# Predictions of a model fitted to DFT for known or invented materials

Calculations on YGe2 (P-3m1) with ML-r²SCAN+rVV10 yield a rigidity modulus of 20.2 GPa.